Properties predicted by machine learning for possibly hypothetical materials

We ran ML-r2SCAN meta-GGA on monoclinic Cu₄MoPt₄RhAu₂ (C2/m) and found that its bare plasma frequency ωpl is 3.63 eV.